Calculated results with some random noise added

approximate hybrid DFT (HSE06) run on monoclinic hafnium dioxide, C–F defect pair (C_O–F_i) (remark: C_O–F_i can rearrange into a lower defect; F_i can rearrange into a lower defect) finished: pair binding energy (Fermi level at the conduction band minimum, energy cost of separating the pair) = -0.3 eV